ML-r2SCAN predicts that HfPbNClF2 (R3m) has an effective mass of electrons of 0.69 m_0.
ML-r2SCAN+rVV10 predicts that tetragonal CaSr4Te5 (#87) has an effective mass of electrons of 0.37 m_0.
ML-r2SCAN+rVV10 predicts that monoclinic ZrLiKTe3 (#11) has an effective mass of electrons of 0.78 m_0.
ML-r2SCAN gives monoclinic InTa3P6O24 (#7) an effective mass of electrons of 6.1 m_0.